Surrogate-model predictions for materials that may not exist.

ML-DFT-HSE06 predicts that Sr<sub>3</sub>YCr<sub>2</sub>O<sub>8</sub> (space group P1) has a predicted E<sub>gap</sub> of 1.74 eV.